Estimated by a model fitted to DFT

Formula & Symmetry & System & Functional & Pair binding energy for a Fermi level at mid-gap [eV] \\
\hline
monoclinic HfO2 & - & Cu on the Hf site next to a V_Hf vacancy & estimated HSE06 & -0.5 \\
alpha-Al2O3 & R-3c & extra Li atom between lattice sites and C occupying one O site side by side & surrogate HSE06 & 1.06 \\